According to ML-r²SCAN, LuScH2O4 (P1) has a normal-incidence reflectivity from ε∞ of 0.100.

According to ML-HSE06, strontium peroxide (C2/c, no. 15) has a normal-incidence reflectivity from ε∞ of 0.070.

According to ML-r2SCAN and HSE06, BaGd2PdO5 (P4/mbm, no. 127) has a normal-incidence reflectivity from ε∞ of 0.139.

According to ML-r²SCAN, AgAsO3 (R-3, no. 148) has a normal-incidence reflectivity from ε∞ of 0.126.

At the ML-HSE06 level, AgAlTeSe (I212121, no. 24) shows a normal-incidence reflectivity from ε∞ of 0.189.

According to ML-r2SCAN and HSE06, SrIrTeO6 (P312, no. 149) has a normal-incidence reflectivity from ε∞ of 0.112.

According to ML-HSE06, ZnSnSeO6 (P-31c, no. 163) has a normal-incidence reflectivity from ε∞ of 0.110.

At the ML-HSE06 level, BiIrSe (P213) shows a normal-incidence reflectivity from ε∞ of 0.386.

According to ML-HSE06, Ge3TeAs2Se2 (R3, no. 146) has a normal-incidence reflectivity from ε∞ of 0.283.

According to ML-r²SCAN, Rb2SiH6 (Fm-3m, no. 225) has a normal-incidence reflectivity from ε∞ of 0.0663.

According to ML-r2SCAN and r2SCAN+rVV10, Cd3Te2S (P3m1, no. 156) has a normal-incidence reflectivity from ε∞ of 0.208.

At the ML-r2SCAN and r2SCAN+rVV10 level, C2Ag6SrN8O4 (C2/c, no. 15) shows a normal-incidence reflectivity from ε∞ of 0.139.